Estimates for ideal, clean interfaces

ML-r2SCAN+rVV10 run on Ni3Sn4(100)/tetragonal ZrO2(001) stack (remark: this method failed a lab check: work of separation) finished: work of separation = 1.1 J/m²
ML-r2SCAN+rVV10 run on Ca2SnO4(010)/MnF2(100) stack finished: work of separation = 1.21 J/m²
ML-r2SCAN+rVV10 run on W2C(010)/LuIr2(111) stack finished: work of separation = 4.82 J/m²
ML-r2SCAN+rVV10 run on Cmcm YGe(001) on P-6m2 TaN(11-20) finished: work of separation = 2.67 J/m²
ML-r2SCAN+rVV10 run on P63/mmc MgMoN2(10-10) on Pnma BaI2(001) finished: work of separation = 0.6 J/m²
ML-r2SCAN+rVV10 run on TiAlN2(110) [rock salt (100)]/LaCd(110) stack finished: work of separation = 1.41 J/m²
ML-r2SCAN+rVV10 run on Li(110) coating on TaN-ended tungsten carbide-type TaN(10−11) (remark: this method has passed no lab check, and failed one on pairs that react) finished: work of separation = 2.34 J/m²
ML-r2SCAN+rVV10 run on hexagonal CdS(10-10)/SrSi6N8(010) stack finished: work of separation = 0.81 J/m²
ML-r2SCAN+rVV10 run on Pbcn Mo2C(010) on Cmcm Pd3Te2(010) finished: work of separation = 3.04 J/m²
ML-r2SCAN+rVV10 run on R-3m KYS2(0001) on I-42d CaGeN2(110) finished: work of separation = 0.54 J/m²
ML-r2SCAN+rVV10 run on Lu2Ti2O7(110)/Ga2AsP(100) [zincblende (110)] stack finished: work of separation = 0.53 J/m²
ML-r2SCAN+rVV10 run on HfTe2(0001)/Zr5Te6(10-10) stack finished: work of separation = 0.27 J/m²
ML-r2SCAN+rVV10 run on Ni3Sn4(001)/PaAs(100) stack finished: work of separation = 1.9 J/m²
ML-r2SCAN+rVV10 run on ThSe(100)/SrP(10-10) stack (remark: this method failed a lab check: work of separation) finished: work of separation = 0.97 J/m²
ML-r2SCAN+rVV10 run on P63/mmc Os(0001) on Pm-3m RuAl(100) finished: work of separation = 5.52 J/m²
ML-r2SCAN+rVV10 run on TiRu(110)/Ti(10-10) stack finished: work of separation = 4.58 J/m²